Neural-network predictions for real and hypothetical materials

Task: estimate the ML-r²SCAN+rVV10 result for glassy Hf20.1Al13.1Y5.4O47.8N13.5 (remark: a learned potential made the glass).
Answer: energy of formation -3.1 eV/atom

Q: What does ML-r²SCAN+rVV10 give for glassy IGTO (Sn:In:Ga = 43:37:20) (remark: a learned potential made the glass)?
A: The energy of formation is -1.8 eV/atom.

Q: What does ML-r²SCAN+rVV10 give for amorphous Hf56Al40Cu4 oxide (remark: a learned potential made the glass)?
A: The energy of formation is -3.5 eV/atom.

Q: What does ML-r²SCAN+rVV10 give for glassy Ta-Al-Ti-O (cation ratio Ta:Al:Ti = 50:37:13) (remark: a learned potential made the glass)?
A: The energy of formation is -3.1 eV/atom.

Task: estimate the ML-r²SCAN result for amorphous Ni69Co20Zr11 (remark: a learned potential made the glass).
Answer: energy of formation 0.0 eV/atom

Q: What does ML-r²SCAN+rVV10 give for glassy Si27B7Ti7O20.7N38.4 (remark: a learned potential made the glass)?
A: The energy of formation is -1.7 eV/atom.

Q: What does ML-r²SCAN+rVV10 give for glassy Li-B-Te-O (cation ratio Li:B:Te = 67:22:11) (remark: a learned potential made the glass)?
A: The energy of formation is -2.3 eV/atom.

Task: estimate the ML-r²SCAN result for melt-quenched amorphous cobalt-hafnium (62 at.% Co and 38 at.% Hf) (remark: a learned potential made the glass).
Answer: energy of formation -0.1 eV/atom